These calculated values have been blurred a little, so none is exact.

The binding energy (positive if they attract) (Ca_Al(-1) + v_Al(-1) → Ca_Al–v_Al(-2)) for Ca on Al's site next to a vacancy of Al in wurtzite AlN (P63mc) (remark: Ca_Al–v_Al can rearrange into a lower defect; v_Al can rearrange into a lower defect), according to approximate PBE0, is 0.0 eV.
Based on approximate DFT (r2SCAN), the transition level above valence band (+2/0) for the Ge_Al-Ge_Al complex in alpha-aluminium oxide (No. 167) is estimated at about 4.40 eV.
Q: What is the approximate hybrid DFT (HSE06) metastable transition level above valence band (+3/+2) for the v_O-C_O complex in alpha-quartz silicon(IV) oxide (remark: C_O–v_O(+2) has rearranged away from the named sites; the host may rearrange around C_O–v_O(+2); a lower state of C_O–v_O(+2) may be missing; C_O–v_O(+2) may not be converged)? A: about 0.22 eV.
The approximate hybrid DFT (HSE06) number for the metastable transition level below conduction band (+1/0) of Zr_Sc in cubic scandium(III) oxide (No. 206) is 0.36 eV.
The migration barrier (within the (0 0 1) plane) obtained with approximate hybrid DFT (HSE06) for the boron–vacancy pair moving on the carbon sublattice in 4H-carborundum (q=-1) is about 3.88 eV.
For the migration barrier (in all three dimensions) for Hf migration by the interstitial mechanism in GaSb (F-43m, zinc-blende, charge +1, unpaired electrons: 3) (remark: If the spin changes on the way, to 1 unpaired electrons, the barrier in r2SCAN could be as low as 1.19 eV), the approximate hybrid DFT (HSE06) value is 1.8 eV.
Within the approximate DFT (r2SCAN) approximation, the binding energy (positive if they attract) (Si_Al(+1) + Ti_Al(0) → Si_Al–Ti_Al(+1)) for Si on Al's site next to Ti on Al's site in wurtzite AlN (P63mc) takes the value 0.19 eV.
For a crystalline Ta3WN4 gate electrode on amorphous Al2O3, with 2 O/nm² at the interface (remark: a learned potential made the glass), the unrelaxed work of separation at the approximate DFT (r2SCAN) level of theory is 2.20 J/m².
Method: approximate DFT (r2SCAN); property: top of the highest hop in which the guest moves; structure: Nb migration by the vacancy mechanism in ZrO2 (P21/c, monoclinic, on Zr's site, paired with a vacancy of Zr, charge -3); value: about 2.64 eV.
Using approximate hybrid DFT (HSE06), we find that the migration barrier (in all three dimensions) for Ta_i migration in rhombohedral lanthanum aluminum oxide (q=+5) (remark: In r2SCAN a form with the displaced host atom further from the guest, or the host further rearranged, lies up to 0.7 eV below the lowest compact form) is about 4.15 eV.
Modelling a GaAsP (P content 81.25%)/AlP heterostructure, pseudomorphic on GaAs0.1875P0.8125(001) with approximate HSE06 with spin–orbit coupling, one finds that the hole barrier from the first layer into the second is about 0.7 eV.
Note that the approximate DFT (r2SCAN) upper bound on the migration barrier (in all three dimensions) for Mn migration by the interstitial mechanism in GeO2 (P42/mnm, rutile, charge +1, unpaired electrons: 4) (remark: At the lowest form or the saddle a carrier is only weakly bound, and spreads over much of the supercell) is about 1.66 eV.
System: Ni_i migration in elemental silicon (q=0); functional: approximate hybrid DFT (HSE06); migration barrier (in all three dimensions): about 0.09 eV.
For a vacancy of Zn next to a vacancy of Zn in ZnTe (F-43m) (remark: v_Zn–v_Zn can rearrange into a lower defect), the approximate DFT (r2SCAN) metastable transition level above valence band (-1/-2) is about -0.08 eV.
The approximate HSE06 with spin–orbit coupling value of the hole barrier from the first layer into the second for an InAlAs (In content 62.5%)/GaAsSb (Sb content 75%) heterostructure, pseudomorphic on InP(001) is -0.88 eV.
The approximate r2SCAN (VASP, relaxed) functional places the shift of the electron barrier for Se for Si in plane 1 (site 1, with 4 Si as neighbours) at a contact of amorphous Ti0.33Si0.67 on Si, sample 2 at -0.4 eV.
